To the reader: each result here is what a machine-learned model estimates the named functional would give, not a calculation or measurement. Some random noise has been added.

For the Zn(0001)/C-ended WC(0001) (tungsten carbide structure) stack with C at 0.44 monolayer coverage between the layers (remark: this method has passed no lab check, and failed one on pairs that react), the surrogate r2SCAN+rVV10 interfacial work of separation (both surfaces relaxed, impurity retained by the one that binds it more strongly) is 1.0 J/m2.
In the surrogate r2SCAN description of Ir(001)/NaF(001) (rock salt structure) with a sheet density of 8.5e14 S atoms per cm² between film and substrate (remark: not checked against measurements), the relaxed separation work (lower of the values for leaving the impurity on the film or on the substrate) is about 0.05 J/m².
Based on surrogate r2SCAN+rVV10, the relaxed film-substrate work of separation for the Sc(0001)/Ta-ended CuAl2-type Ta2B(001) interface with 2.0 atoms of Ti per square nanometre (remark: this method has passed no lab check, and failed one on pairs that react) is estimated at 3.6 J/m2.
Here the relaxed interfacial work of separation for the Pd(001)/tugarinovite-type MoO2(100) stack with S at 8.5 atoms per nm² between the layers (remark: not checked against measurements) is given by surrogate r2SCAN as 0.6 J/m2.
The relaxed separation energy per unit area obtained with surrogate r2SCAN for β-YF3-type YF3(001) coated with Os(0001), with 12.6 S atoms per square nanometre at the boundary (remark: not checked against measurements) is 0.2 J/m2.
For the W(110)/FeSi-type RhSi(001) interface after the addition of N at 3.4 atoms per nm² (remark: this method has passed no lab check, and failed one on pairs that react), the film-substrate work of separation (including relaxation, with the impurity remaining on the surface where it is more stable) at the surrogate r2SCAN+rVV10 level of theory is about 3.0 J/m2.
Going by surrogate r2SCAN+rVV10, the relaxed film-substrate work of separation for an interface holding F at a coverage of 0.45 ML between Hf(0001) and Mo-ended Mo3Si(110) (A15 structure) (remark: this method has passed no lab check, and failed one on pairs that react) should be about 3.0 J/m².
